Machine-learning estimates, not calculations

Within ML-estimated r2SCAN+rVV10, Pt (111) deposited on LaPb3 (111) is found to have a W_sep of 3 J/m².
Within ML-estimated r2SCAN+rVV10, Ti5Se4 (110) deposited on Ti3O (10-10) is found to have a W_sep of 2.1 J/m².
Within ML-estimated r2SCAN+rVV10, CrB (010) deposited on Ti3Al (10-10) is found to have a W_sep of 5.4 J/m².
P63/mmc Nb2AlC(0001) on P4/mmm BaNb4O6(100) was studied in ML-estimated r2SCAN+rVV10, where its W_sep equals 3.6 J/m².
NdPt2 (100) deposited on Cu (110) was studied in ML-estimated r2SCAN+rVV10, where its W_sep equals 3 J/m².
Within ML-estimated r2SCAN+rVV10, TiW (100) [bcc (100)] deposited on rhombohedral LaAlO3 (11-20) (remark: this method failed a lab check: work of separation) is found to have a W_sep of 2 J/m².
P-421c Pd4S(001) on Fm-3m Rh(100) was studied in ML-estimated r2SCAN+rVV10, where its W_sep equals 4.2 J/m².
Within ML-estimated r2SCAN+rVV10, La2SiO5 (−101) (X1 oxyorthosilicate type) covered by Ca (001) (remark: this method failed a lab check: a work of adhesion's change between two substrates) is found to have a W_sep of 0.9 J/m².
Within ML-estimated r2SCAN+rVV10, GaAs (110) deposited on Rb2O (110) is found to have a W_sep of 0.5 J/m².
Within ML-estimated r2SCAN+rVV10, NdRhO3 (100) deposited on AlGaN2 (100) [wurtzite (11-20)] is found to have a W_sep of 2.4 J/m².
Within ML-estimated r2SCAN+rVV10, In2O3 (11−20) (corundum structure) covered by Ga (010) (remark: this method failed a lab check: a work of adhesion's change between two substrates) is found to have a W_sep of 1.7 J/m².
Within ML-estimated r2SCAN+rVV10, P21/c Ca3WO6(10-1) on F-43m BAs(110) is found to have a W_sep of 1.5 J/m².